Surrogate-model predictions

| Compound | Method | Work of separation [J/m²] |
|---|---|---|
| Mo5Si3(110)/WSi2(001) interface | ML-predicted r2SCAN+rVV10 | 3.82 |